Approximate values from a learned model for real and hypothetical materials (not calculations).

Mo–Y–Fe–Nb amorphous alloy (66 at.% Mo, 16 at.% Y, 12 at.% Fe and 6 at.% Nb)
functional: ML-r2SCAN meta-GGA
remark: a learned potential made the glass
formation energy relative to the pure elements: 0.33 eV atom⁻¹

amorphous Hf74Mg19Al7 oxynitride with 60% N
functional: ML-r2SCAN+rVV10
remark: a learned potential made the glass
formation energy relative to the pure elements: -2.37 eV atom⁻¹

a-AlGeTiOx (Al:Ge:Ti = 50:43:7)
functional: ML-r2SCAN+rVV10
remark: a learned potential made the glass
formation energy relative to the pure elements: -2.52 eV atom⁻¹

amorphous P17Te83
functional: ML-r2SCAN+rVV10
remark: a learned potential made the glass
formation energy relative to the pure elements: 0.16 eV atom⁻¹

a-Si–Sb–S (28 at.% Si, 32 at.% Sb and 40 at.% S)
functional: ML-r2SCAN+rVV10
remark: a learned potential made the glass
formation energy relative to the pure elements: -0.31 eV atom⁻¹

amorphous B93Ta7 oxynitride with 81% N
functional: ML-r2SCAN+rVV10
remark: a learned potential made the glass
formation energy relative to the pure elements: -1.31 eV atom⁻¹

a-Al-W-O-N (cation ratio Al:W = 93:7, N/(N+O) = 0.16)
functional: ML-r2SCAN+rVV10
remark: a learned potential made the glass
formation energy relative to the pure elements: -2.81 eV atom⁻¹

a-Ge–Sb–Te–Se (6 at.% Ge, 68 at.% Sb, 20 at.% Te and 6 at.% Se)
functional: ML-r2SCAN+rVV10
remark: a learned potential made the glass
formation energy relative to the pure elements: 0.07 eV atom⁻¹